According to ML-r2SCAN+rVV10 with HSE06 band edges, the orthorhombic Sr2Ge(100)/ferroelectric orthorhombic HfO2(100) heterojunction has a valence band lineup (Sr2Ge measured from HfO2) of 4.96 eV.

At the ML-r2SCAN+rVV10 with HSE06 band edges level, R-3 CaPtF6(01-12) on P42/mmc PtS(100) shows a valence band lineup (CaPtF6 measured from PtS) of -3.25 eV.

At the ML-r2SCAN+rVV10 with HSE06 band edges level, the tetragonal CdZnTe2(100) [zincblende (110)]/cubic SrCl2(111) heterojunction shows a valence band lineup (CdZnTe2 measured from SrCl2) of 2.98 eV.

According to ML-r2SCAN+rVV10 with HSE06 band edges, F-43m BP(110) on Pnma CaZrO3(010) has a valence band lineup (BP measured from CaZrO3) of 3.07 eV.

According to ML-r2SCAN+rVV10 with HSE06 band edges, F-43m CdTe(110) on Pmn21 AgCd2GaS4(100) has a valence band lineup (CdTe measured from AgCd2GaS4) of 0.83 eV.

At the ML-r2SCAN+rVV10 with HSE06 band edges level, the cubic Rb2Se(111)/orthorhombic LiC(011) heterojunction shows a valence band lineup (Rb2Se measured from LiC) of 1.94 eV.

According to ML-r2SCAN+rVV10 with HSE06 band edges, the cubic NaF(100)/perovskite LaRhO3(110) heterojunction has a valence band lineup (NaF measured from LaRhO3) of -4.32 eV.

At the ML-r2SCAN+rVV10 with HSE06 band edges level, the tetragonal CdAs2(100)/rhombohedral LaCuO2(01-12) heterojunction shows a valence band lineup (CdAs2 measured from LaCuO2) of 1.53 eV.

At the ML-r2SCAN+rVV10 with HSE06 band edges level, the cubic GeTe(111)/trirutile Bi2MgO6(101) heterojunction shows a valence band lineup (GeTe measured from Bi2MgO6) of 2.05 eV.

According to ML-r2SCAN+rVV10 with HSE06 band edges, the SnSe(010) (Cmcm)/tetragonal CuInSe2(101) heterojunction has a valence band lineup (SnSe measured from CuInSe2) of 0.61 eV.

According to ML-r2SCAN+rVV10 with HSE06 band edges, Pnma CaSnO3(001) on P63mc CdS(10-10) has a valence band lineup (CaSnO3 measured from CdS) of -1.49 eV.

At the ML-r2SCAN+rVV10 with HSE06 band edges level, P-4m2 Ga2AsP(100) [zincblende (110)] on I-42d CuGaS2(110) shows a valence band lineup (Ga2AsP measured from CuGaS2) of 0.53 eV.

At the ML-r2SCAN+rVV10 with HSE06 band edges level, the cubic C(100)/β-Ag2MoO4(110) heterojunction shows a valence band lineup (C measured from Ag2MoO4) of 0.29 eV.

According to ML-r2SCAN+rVV10 with HSE06 band edges, P-4m2 InGaSb2(100) [zincblende (110)] on P41212 SiO2(100), fit 2 has a valence band lineup (InGaSb2 measured from SiO2) of 3.97 eV.

According to ML-r2SCAN+rVV10 with HSE06 band edges, the orthorhombic SrCaGe(001)/orthorhombic AlO2H(100) heterojunction has a valence band lineup (SrCaGe measured from AlO2H) of 5.49 eV.

At the ML-r2SCAN+rVV10 with HSE06 band edges level, Pnma GeSe(100) on P63mc CdSe(11-20) shows a valence band lineup (GeSe measured from CdSe) of 1.00 eV.